Surrogate-model predictions

At the ML-estimated r2SCAN+rVV10 level, a film of HoN(100) [Fm$\bar{3}$m] on NaHF$_2$(01$\bar{1}$2) [R$\bar{3}$m] shows a W$_{sep}$ of 0.6 J/m^2.
At the ML-estimated r2SCAN+rVV10 level, a film of Ni$_3$Ge(100) [Pm$\bar{3}$m] on Ti$_5$Si$_3$(10$\bar{1}$0) [P6$_3$/mcm] shows a W$_{sep}$ of 5.7 J/m^2.
At the ML-estimated r2SCAN+rVV10 level, a film of Lu(10$\bar{1}$1) [P6$_3$/mmc] on Hf$_2$S(0001) [P6$_3$/mmc] shows a W$_{sep}$ of 3.5 J/m^2.
At the ML-estimated r2SCAN+rVV10 level, a film of LaOS(111) [Cmce] on Si(100) [Fd$\bar{3}$m] shows a W$_{sep}$ of 1 J/m^2.
At the ML-estimated r2SCAN+rVV10 level, Fm-3m Pd(110) on Pnnm Pd2B(101) shows a W$_{sep}$ of 4 J/m^2.
According to ML-estimated r2SCAN+rVV10, a film of CuAlSe$_2$(110) [I$\bar{4}$2d] on Cu$_2$SnS$_3$(010) [Cc] has a W$_{sep}$ of 1.4 J/m^2.
According to ML-estimated r2SCAN+rVV10, Ca(001) on a CrB-structured TaB(111) substrate (remark: this method has passed no lab check, and failed one on pairs that react) has a W$_{sep}$ of 2.2 J/m^2.
According to ML-estimated r2SCAN+rVV10, a film of W$_5$Si$_3$(101) [I4/mcm] on Nb$_2$B$_3$(010) [Cmcm] has a W$_{sep}$ of 4.4 J/m^2.
At the ML-estimated r2SCAN+rVV10 level, a film of HfMo$_2$(110) [Fd$\bar{3}$m] on LaRu$_2$(100) [Fd$\bar{3}$m] shows a W$_{sep}$ of 4.3 J/m^2.
At the ML-estimated r2SCAN+rVV10 level, Fd-3m YRh2(100) on P21/m HfSe3(001) (remark: this method failed a lab check: work of separation) shows a W$_{sep}$ of 1.8 J/m^2.
According to ML-estimated r2SCAN+rVV10, I4/mmm Y2BiO2(101) on Fm-3m Pt(111) has a W$_{sep}$ of 2.2 J/m^2.
At the ML-estimated r2SCAN+rVV10 level, Ta(110) on a MnP-structured PtSi(111) substrate (remark: this method has passed no lab check, and failed one on pairs that react) shows a W$_{sep}$ of 4 J/m^2.
According to ML-estimated r2SCAN+rVV10, a film of ZrB$_2$(10$\bar{1}$1) [P6/mmm] on LaS(100) [Fm$\bar{3}$m] has a W$_{sep}$ of 1.7 J/m^2.
At the ML-estimated r2SCAN+rVV10 level, Cd(0001) on a Ti-terminated Mn5Si3-structured Ti$_5$Si$_3$(10$\bar{1}$1) substrate (remark: this method has passed no lab check, and failed one on pairs that react) shows a W$_{sep}$ of 2.1 J/m^2.
According to ML-estimated r2SCAN+rVV10, a film of LaH$_2$(111) [Fm$\bar{3}$m] on Fe$_3$Al$_2$Si$_4$(010) [Cmcm] has a W$_{sep}$ of 2.1 J/m^2.
According to ML-estimated r2SCAN+rVV10, a film of ZrTe$_5$(010) [Cmcm] on Al(110) [Fm$\bar{3}$m] has a W$_{sep}$ of 0.5 J/m^2.